Learned estimates of DFT results for known or invented materials:

Task: estimate the ML-r²SCAN+rVV10 result for Pb₆BiCa₄Na₆S₁₁ (P1̄) (remark: without LO-TO splitting).
Answer: highest phonon wavenumber at q = 0 (without LO–TO splitting) 276 cm-1

Task: estimate the ML-r²SCAN+U result for NiNb2O6 (P42/mnm).
Answer: orientation-averaged linear expansion coefficient α(300 K) 7.1 ppm/K

Q: What does ML-r2SCAN meta-GGA give for (Th,Bi)Ox-inserted amorphous SiO₂/HfO₂ (inserted cations: 75% Th, 25% Bi) (remark: a learned potential made the glass; this method failed a lab check; the HfO2 is largely crystalline)?
A: The shift in threshold voltage is -0.505 V.

Q: What does ML-r2SCAN meta-GGA give for a neutral missing Sc atom in Sc₂GeS₅ (C2/c) (under scandium-rich conditions)?
A: The defect formation energy is 7.85 eV.